Throughout this document, values are a machine-learned model's estimates of what the named functional would produce, not calculations or measurements. Some random noise has been added.

For the complex formed by interstitial scandium and interstitial lithium (Sc(i)–Li(i)) in diamond cubic Si (Fd-3m, no. 227), the estimated HSE06 hybrid DFT binding energy of the complex (neutral pair from neutral constituents, > 0 is attractive) is 0.81 eV.
Turning to interstitial Au next to interstitial Pd in zinc-blende SiGe (F-43m, an ordered alloy), the estimated HSE06 hybrid DFT complex binding energy (energy released on pairing) for neutral pair from neutral constituents amounts to 1.0 eV.
The estimated HSE06 hybrid DFT prediction for the Eb (neutral pair from neutral constituents, > 0 is attractive) of the Cl–Au complex (Cl_i–Au_Ge) in diamond-cubic Ge is about 0.72 eV.
The estimated HSE06 hybrid DFT number for the neutral-interstitial binding energy of a complex of one vacancy and four Sb on adjoining lattice sites in diamond cubic Si (Fd-3m) after capturing the C_i defect is 1.0 eV.
Going by estimated HSE06 hybrid DFT, the E_b (neutral defects, energy released on pairing) for a defect pair of substitutional Au on the Si site and substitutional Nb on the Si site (Au_{Si}–Nb_{Si}) in zinc-blende SiGe (F-43m, No. 216, an ordered alloy) should be 0.9 eV.
Note that the estimated HSE06 hybrid DFT interstitial trapping energy for the complex formed when the Cr_i defect joins the dopant-decorated vacancy GaV in Si-I (remark: all defects neutral) is 2.5 eV.
The short answer is that the estimated HSE06 hybrid DFT interstitial trapping energy for a single Sb3V defect in diamond cubic Si (Fd-3m) with sodium at an interstitial site attached (remark: all defects neutral) is about 2.0 eV.
The entry for the (Ag_Ge–F_Ge) defect complex in germanium (Ge) records the estimated HSE06 hybrid DFT pair binding energy for neutral pair from neutral constituents (positive = bound) as 1.7 eV.
Property: association energy (positive = bound) for neutral defects; system: the (B_{Ge}–Znᵢ) defect complex in zinc blende Si₀.₅Ge₀.₅ (ordered alloy structure); estimated HSE06 hybrid DFT value: 1.3 eV.
The estimated HSE06 hybrid DFT result for the binding energy (positive if they attract) (between neutral defects) of Mg on Si's site next to Nb on Si's site in zinc-blende SiGe (F-43m, an ordered alloy) is about 1.3 eV.
Within the estimated HSE06 hybrid DFT approximation, the binding energy (positive if they attract) (between neutral defects) for the Fe_i–Al_Ge complex in zinc-blende SiGe (F-43m, ordered alloy) takes the value 1.5 eV.
Applied to diamond cubic Si (Fd-3m) containing hafnium at an interstitial site attached to a vacancy whose nearest neighbours include one Se, estimated HSE06 hybrid DFT gives the incremental binding energy (separate cluster and interstitial minus the combined complex, all neutral) as 3.46 eV.
For reference, the estimated HSE06 hybrid DFT complex binding energy (neutral defects, energy released on pairing) for a defect pair of selenium incorporated on the germanium sublattice and silver incorporated on the germanium sublattice (Se_Ge–Ag_Ge) in zinc blende Si0.5Ge0.5 (ordered arrangement of the alloy atoms) is 1.1 eV.
For Mn on Ge's site next to interstitial Au in zinc-blende SiGe (F-43m, an ordered alloy), estimated HSE06 hybrid DFT gives the association energy (neutral defects, positive means attraction) as 1.6 eV.
Next is a single oxygen interstitial trapped by the vacancy-dopant cluster N4V in α-germanium, where estimated HSE06 hybrid DFT puts the attachment energy (one extra neutral interstitial joining a neutral cluster, positive if bound) at 1.6 eV.
For a system consisting of Ca on Si's site next to Pd on Ge's site in zinc-blende SiGe (F-43m, an ordered alloy), the estimated HSE06 hybrid DFT association energy (neutral pair from neutral constituents, positive means attraction) is 1.9 eV.
